Machine-learning estimates for known or invented materials.

ML-r²SCAN on a learned potential's paths run on LaPr3MgZn3Si4 (space group C2/m), Mg migration by the vacancy mechanism, path: the easiest finished: migration barrier = 1.52 eV
ML-r²SCAN+rVV10 run on Al3Cu4ScTe8 (space group P4_2/nnm, No. 134) finished: directionally averaged lattice thermal conductivity κl at 300 K for a monoisotopic composition (Peierls–Boltzmann equation, r2SCAN) = 2.64 W m⁻¹ K⁻¹
ML-HSE06 + spin-orbit coupling run on interface of InGaAs (93.75% In) with aluminum arsenide, (110) orientation, at the in-plane lattice constant of InP (remark: this method failed a lab check) finished: conduction band discontinuity ΔEc (positive if higher in AlAs) = 0.83 eV
an ML model of a learned potential run on a-Si11As27Se62 finished: specific mass = 3.81 g cm⁻³
ML-DFT-HSE06 run on B3FeO6 (space group R-3, No. 148), O self-interstitial (O_i) (remark: further charges may be stable) finished: (0/+) defect level above the top of the valence band = 1.01 eV
ML-r²SCAN+rVV10 run on amorphous 28Ga2O3·44ZnO·22.7WO3·5.3In2O3 (remark: a learned potential made the glass) finished: gravimetric density = 5.78 g cm⁻³
ML-HSE06 + spin-orbit coupling run on interface of SiGe (18.75% Ge) with cadmium sulfide, (001) orientation, at the in-plane lattice constant of Si0.75Ge0.25 (remark: this method failed a lab check) finished: conduction band discontinuity ΔEc (positive if higher in CdS) = -0.32 eV
ML-r²SCAN+rVV10 run on Ba2Ge2OS6Zn (space group P-42_1m, No. 113) finished: bulk modulus K = 46.4 GPa
ML-DFT-r2SCAN run on film of lanthanum monosulfide on In2AsP(001) finished: energy per unit interface area = 0.25 J/m²
ML-r²SCAN with HSE06 band edges run on BaZnTe2O7 (space group Ama2), N on O's site, in the growth that favours it most (remark: further charges may be stable) finished: formation energy ΔEf with the Fermi level at the center of the bandgap = 3.80 eV
ML-DFT-r2SCAN run on C4HfMoU2 (space group Amm2, No. 38) finished: predicted bandgap energy = 0.00 eV
ML-r²SCAN+rVV10 with HSE06 band edges run on tantalum nitride (110)–single-layer molybdenum diselenide interface (remark: this method failed a lab check) finished: ΦBn = 0.57 eV
ML-r²SCAN+rVV10 run on (110) Ge2O3Se surface (space group C2/c, No. 15) finished: IP = 6.79 eV
ML-DFT-r2SCAN run on barium tetragermanate (space group C2, No. 5) finished: static k value = 10.9
ML-DFT-r2SCAN run on BaMn2P2 (space group I4/mmm, No. 139) finished: direction-averaged coefficient of linear thermal expansion (CLTE) at 300 K = 13.6 ×10⁻⁶ K⁻¹
ML-r²SCAN+rVV10 run on Fm-3m xenon(100)/P2_1/c lanthanum oxyorthosilicate (10-1) (remark: this method failed a lab check) finished: W_sep = 0.18 J/m²